All values below are estimates from a machine-learned model of what the named method would give, not calculations or measurements. Some random noise has been added.

At the ML-estimated HSE level, the complex binding energy (neutral pair from neutral constituents, energy released on pairing) for the Cu vacancy paired with Si incorporated on the Cu sublattice in cuprite (cuprous oxide) is 2.0 eV.
In the ML-estimated r2SCAN+rVV10 description of CuAu(101) on Li3PO4(110) (lithiophosphate structure) with fluorine at a dose of 6.5e14 cm^-2 trapped beneath the film (remark: this method failed a lab check: a work of adhesion's change between two substrates), the relaxed separation work is about 0.49 J/m^2.
Result for the Au(111)-on-O-ended PtCoO2(0001) (delafossite structure) interface carrying 1.0e15 atoms/cm² of fluorine (remark: not checked against measurements), ML-estimated r²SCAN level, relaxed separation energy per unit area: 0.1 J/m^2.
Next is Sn(100) on YF3(010) (β-YF3 structure) with 9.9e14 atoms/cm² of hydrogen between them (remark: this method failed a lab check: a work of adhesion's change between two substrates), where ML-estimated r2SCAN+rVV10 puts the interfacial work of separation at 0.2 J/m^2.
